# Neural-network predictions for known or invented materials

Crystal; Space group; System; Theory; Median heat-carrier lifetime [ps]
MgMnV(BO3)2; P2/m; at 300 K; ML-r²SCAN; 7.4
SrHfSnS4; P1; at 300 K; ML-r²SCAN+rVV10; 7.0